* Zr2Ti3Nb5In3C7 (P-42m): ML-r²SCAN bulk modulus K 173 GPa
* ZrNi2As2 (I4/mmm): ML-r²SCAN bulk modulus K 148 GPa